Estimates, from a fitted model

Columns: ML-estimated shear modulus G [gigapascals]; ML-estimated bulk modulus [GPa]; ML-estimated thermal conductivity k [W m⁻¹ K⁻¹]; ML-estimated Debye characteristic temperature [K]; ML-estimated formation enthalpy [eV/atom]
MgO₂Pd 80, 150, 25.0, 515, -1.82
Zn2Si 51, 77, 8.5, 413, -0.06
HfC₀.₈₀₀₄Nb₀.₀₆₉₆ 142, 210, 26.9, 452, -1.03
LaLu₃ 23.4, 42, 11.3, 167, -0.09
AlVAu₂ 35.9, 150, 13.7, 186, -0.24
WRuO₄ 88, 230, 7.3, 475, -1.71
VSi₂Ge 109, 140, 17.5, 572, -0.25
SnC 97, 140, 161, 465, 0.49
Mo₃C₂ 163, 330, 22.5, 616, -0.15
Mo₀.₀₈Ti₀.₉₂C₀.₉ 192, 240, 30.6, 887, -0.94
B₂In [P6/mmm, no. 191] 70, 130, 68, 433, 0.20
Ag5Te8Au 12.3, 40, 2.39, 145, -0.07
SrLiF₃ [Pm-3m, no. 221] 47.7, 79, 3.60, 475, -3.82
Ce₄Mn₂Si₅ 49.0, 80, 2.26, 296, -0.72
RhSi₄ 80, 150, 12.0, 503, -0.31
Tm₀.₉Fe₁.₂O₄.₈Sn₆ 36.0, 75, 6.4, 274, -1.38
MnFeNi₀.₃Ce₀.₇ 34.7, 90, 3.24, 253, -0.16
Ca₂Mg₀.₉₉Fe₀.₀₁As₂Cs₄O₁₀ 26.1, 50, 1.23, 286, -2.35
Sc3Si2 70, 90, 4.14, 513, -0.92
Cu4Ge4La3 [Immm] 50.0, 90, 16.0, 331, -0.63
Ba0.42Pt4S8.41Ge3.59 25.0, 59, 2.67, 239, -0.59
Nb0.98Ta0.02 36.3, 170, 46.3, 268, -0.04
TaAsO₅ [Pnma, no. 62] 48.1, 80, 5.4, 381, -2.26
KFeGeO₄ 22.6, 53, 3.25, 345, -1.93
TiGeCu 67, 130, 11.2, 413, -0.45
BaSb2F12 15.2, 22, 1.37, 233, -2.80
IF₃ 8.9, 13, 1.14, 174, -1.33
Ti3Si0.09Ge0.91C2 134, 190, 35.2, 728, -0.91
Mn2NB2 140, 200, 23.2, 730, -0.52
Si₂B₅₀ 163, 190, 40.8, 1218, -0.06
NaTa₃Mn₂Cr₆ 80, 170, 17.2, 374, -0.02
Fe0.94Si0.54Ge0.46 92, 170, 4.96, 512, -0.25